compound & method & remark & n-type barrier height [eV] \\
\hline
W–α-Ga$_2$O$_3$(0001) interface & ML-r2SCAN with HSE06 band edges & this method failed a lab check & 0.51 \\
TaIr–c-BN(001) interface & ML-r2SCAN with HSE06 band edges & this method failed a lab check & 3.33 \\